Estimates, from a fitted model

# ML-estimated shear modulus G [GPa]; ML-estimated linear thermal expansivity [10⁻⁶/K]; ML-estimated Young's modulus [gigapascals]; ML-estimated volume per atom [Å³]
ordered CaSn0.5Ge0.5O3, 92 9.7 230 11.5
TbBe13, 123 8.7 270 9.6
Cu0.1Ag0.9Mo6S8, 31.4 12.4 80 18.0
MgIrF6, 22.7 20.6 52 12.7
HfTi0.08W0.92Fe, 83 7.2 220 16.0
Ba0.95Pb0.05I2, 9.9 33.6 25 43
Si2Mo4N6O25 (P-3, No. 147), 17.2 21.6 42 14.0
Hf0.08Zr0.92B1.97, 235 6.2 515 10.2
HfCu, 49.3 10.3 130 16.9
Ho0.3Y0.7, 24.7 9.7 61 32
Ti2AlC0.43N0.57 (P6_3/mmc, No. 194), 122 8.2 290 13.3
CoSiRu4, 109 9.5 300 13.0
InCl3, 7.8 29.6 20 27
GeBMo, 149 8.0 360 12.1
ZnTiPd2Sb2, 38.4 11.5 100 19.4
CsNiH3, 10.5 26.6 28 15.8